Estimates, from a fitted model

For each compound: ML-estimated lattice constant a [nm]; ML-estimated formation enthalpy [eV/atom]
hexagonal LaCO₃H [P-62c]: 0.886 -2.3
hexagonal YSb₂Ga [P6/mmm]: 0.5991 -0.69
hexagonal LuScCu [P-62m]: 0.708 -0.24
rhombohedral GdZnFeO₄ [R-3m]: 0.4157 -2.5
cubic Rh₀.₉₅Mo₀.₀₅ [Fm-3m]: 0.5296 -0.01
LaScGa [P-62m]: 0.5486 -0.56
Na2Zn6O7 [P42nm]: 0.657 -1.8
tetragonal Sr₂NiGe₂O₇ [P-42₁m]: 0.785 -2.4